Estimated by a model fitted to DFT

estimated HSE06 run on sphalerite-type CdTe, single Ag atom replacing Cd and one Br atom in place of a host Te atom on neighbouring sites finished: neutral complex dissociation energy = 1.9 eV
ML-predicted HSE06 run on wurtzite ZnO [P63mc], first-neighbour pair formed by the As_O substitutional defect and H at an interstitial site finished: binding energy (positive if they attract) (Fermi level at the conduction band's bottom) = 1.03 eV
surrogate HSE06 run on zinc-blende AlAs, interstitial F as a nearest neighbour of substitutional Mo on the Al site finished: binding energy (attraction positive) for Mo_Al(+1) + F_i(-1) → Mo_Al–F_i(0) = 0.75 eV
estimated HSE06 run on 2H-WS2 [P63/mmc], arsenic substituting for tungsten next to carbon in place of one sulfur atom finished: binding energy with pair and constituents neutral = 0.06 eV
ML-HSE06 run on zinc-blende GaAs, single Na interstitial immediately neighbouring the Na_i defect finished: complex binding energy, Na_i(+1) + Na_i(+1) → Na_i–Na_i(+2) = -0.29 eV
ML-predicted HSE06 run on β-Si3N4, single I atom replacing N next to a single Ba atom replacing Si (remark: shallow levels aren't counted) finished: +2/+1 level, VBM-referenced = 1.07 eV
estimated HSE06 run on SiC [P63mc], nickel migration by the interstitial mechanism, 4H, charge +1 finished: migration energy = 1.61 eV
estimated HSE06 run on silicon, nearest-neighbor pair of a Mn atom at an interstitial site and Ta replacing a Si atom (remark: shallow levels aren't counted) finished: transition level above valence band (+2/+1) = 0.58 eV
ML-HSE06 run on ferroelectric orthorhombic HfO2, Si_O-Ni_i pair (remark: shallow levels aren't counted) finished: transition level above valence band (+1/0) = 3.06 eV
ML-estimated HSE06 run on bulk 2H-MoS2, As on S's site next to a vacancy of Mo (remark: shallow levels aren't counted) finished: -2/-3 level relative to the VBM = 1.42 eV
estimated HSE06 run on bixbyite In2O3 [Ia-3], Nb on In's site next to Nb on In's site finished: energy lowering upon pairing, Nb_In(+2) + Nb_In(+2) → Nb_In–Nb_In(+4) = -1.1 eV
ML-predicted HSE06 run on α-quartz SiO2, first-neighbour pair formed by Y on the Si sublattice and Lu on the Si sublattice finished: binding energy with pair and constituents neutral = 1.16 eV
ML-predicted HSE06 run on litharge-type SnO, complex of a N_O substitution and substitutional N on the O sublattice (remark: shallow levels aren't counted) finished: -1/-2 ionization level above the VBM = 0.41 eV
ML-estimated HSE06 run on wurtzite GaN, Lu substituting for Ga next to a F atom at an interstitial site (remark: shallow levels aren't counted) finished: 0/-1 level, VBM-referenced = 0.64 eV
ML-estimated HSE06 run on anatase TiO2, S on the O sublattice adjacent to Nb on the Ti sublattice finished: binding energy of the complex formed via Nb_Ti(+1) + S_O(+2) → Nb_Ti–S_O(+3) = -0.23 eV
ML-estimated HSE06 run on 2H-WSe2, Br on Se's site next to Ti on W's site (remark: shallow levels aren't counted) finished: transition level for 0/-1 relative to the VBM = 0.26 eV
ML-estimated HSE06 run on bulk hexagonal BN, Sr_B substitution next to a chromium interstitial finished: defect-pair binding energy for Sr_B(-1) + Cr_i(+1) → Sr_B–Cr_i(0) = 2.71 eV
estimated r2SCAN run on ZrSiO4 [I41/amd], migration of interstitial calcium, zircon-type, charge +2 finished: hopping barrier for long-range diffusion = 0.32 eV
surrogate HSE06 run on argutite (GeO2), 1NN complex of substitutional Ca on the Ge site with As at a site normally held by Ge (remark: shallow levels aren't counted) finished: 0/-1 ionization level above the VBM = 0.99 eV
surrogate r2SCAN run on fluorite-type CoSi2, Ag on Si moving with a neighbouring V_Si finished: migration barrier = 1.85 eV
surrogate HSE06 run on α-Al2O3, F at a site normally held by O directly beside Mn at a site normally held by Al (remark: shallow levels aren't counted) finished: transition level above valence band (-1/-3) = 7.73 eV
ML-predicted HSE06 run on monoclinic ZrO2, nearest-neighbor pair of a Sc_Zr substitution and Ga at an O site (remark: shallow levels aren't counted) finished: position of the +2/0 level above the VBM = 3.01 eV
ML-predicted HSE06 run on ceria (CeO2) [Fm-3m], Sc_Ce-K_i complex finished: energy lowering upon pairing, Sc_Ce(0) + K_i(+1) → Sc_Ce–K_i(+1) = 0.64 eV
estimated HSE06 run on HfZrO4 [Pc], one Mg atom in place of a host Zr atom and one P atom in place of a host Zr atom on neighbouring sites, an ordered alloy finished: binding energy in the neutral charge state = 4.26 eV
ML-predicted HSE06 run on zinc-blende SiGe [F-43m], S_Ge-Sn_Ge pair, an ordered alloy finished: binding energy associated with S_Ge(0) + Sn_Ge(0) → S_Ge–Sn_Ge(0) = 0.19 eV
surrogate r2SCAN run on SnO2 [P42/mnm], Fe migration by the vacancy mechanism, rutile, on Sn's site, paired with a vacancy of Sn, charge -5 finished: migration barrier = 2.07 eV
surrogate HSE06 run on diamond, Mn on the C site next to interstitial Cr finished: binding energy (positive if they attract) (Mn_C(-1) + Cr_i(0) → Mn_C–Cr_i(-1)) = 3.63 eV
ML-predicted HSE06 run on beta-Ga2O3 [C2/m], complex of substitutional carbon on the oxygen sublattice and tantalum on the gallium site (remark: shallow levels aren't counted) finished: transition level above valence band (+6/+2) = 1.67 eV
ML-r2SCAN run on ZnS [F-43m], W atom at an interstitial site [0], zinc-blende finished: migration enthalpy = 1.16 eV
ML-HSE06 run on InGaZnO4 [P2/m], 1NN complex of the In vacancy with Be at a site normally held by Ga, an ordered alloy (remark: shallow levels aren't counted) finished: ε(-1/-3) − E_V = 1.64 eV
ML-estimated HSE06 run on cubic Sc2O3 [Ia-3], complex of an Ag_Sc substitution and C at an O site (remark: shallow levels aren't counted) finished: transition level above valence band (+2/0) = 3.45 eV
ML-predicted HSE06 run on zinc-blende InP [F-43m], Mg_In-Ti_In complex finished: neutral-state association energy = 1.33 eV